{"formula": "amorphous P74La17Si9 oxide", "xc": "ML-DFT-r2SCAN", "remark": "a learned potential made the glass", "εs": 6.72}